## CdSeTe (68.75% Te)/InPSb (37.5% Sb) heterostructure, (001) orientation, at the in-plane lattice constant of CdTe
ML-HSE06 with spin–orbit coupling results
remark: this method failed a lab check
conduction band offset E_c(second layer) − E_c(first layer): -0.45 eV

## InAlP (31.25% In)/Al₀.₂₅Ga₀.₇₅P₀.₅Sb₀.₅ heterostructure, (001) orientation, at the in-plane lattice constant of GaAs
ML-HSE06 with spin–orbit coupling results
remark: this method failed a lab check
conduction band offset E_c(second layer) − E_c(first layer): 0.31 eV

## InAsP (25% P)/InGaSb (6.25% In) heterostructure, (001) orientation, at the in-plane lattice constant of GaSb
ML-HSE06 with spin–orbit coupling results
remark: this method failed a lab check
conduction band offset E_c(second layer) − E_c(first layer): 0.71 eV

## GaAs/GaAs0.9375P0.0625 on InP(001)
ML-HSE06 with spin–orbit coupling results
remark: this method failed a lab check
conduction band offset E_c(second layer) − E_c(first layer): 0.03 eV

## In₀.₂₅Al₀.₁₈₇₅Ga₀.₅₆₂₅As/Al₀.₀₆₂₅Ga₀.₉₃₇₅As₀.₇₅Sb₀.₂₅ heterostructure, (001) orientation, at the in-plane lattice constant of In₀.₃₇₅Al₀.₆₂₅As
ML-HSE06 with spin–orbit coupling results
remark: this method failed a lab check
conduction band offset E_c(second layer) − E_c(first layer): 0.07 eV

## HgMgTe (68.75% Hg)/MgSeTe (75% Te) heterostructure, (001) orientation, at the in-plane lattice constant of GaSb
ML-HSE06 with spin–orbit coupling results
remark: this method failed a lab check
conduction band offset E_c(second layer) − E_c(first layer): 1.30 eV

## Al0.25Ga0.75N/ZnO on ZnO(0001)
ML-HSE06 with spin–orbit coupling results
remark: this method failed a lab check
conduction band offset E_c(second layer) − E_c(first layer): -0.61 eV

## Al0.8125Ga0.1875P/Zn0.6875Mg0.3125Se on Al0.5Ga0.5P(110)
ML-HSE06 with spin–orbit coupling results
remark: this method failed a lab check
conduction band offset E_c(second layer) − E_c(first layer): 0.15 eV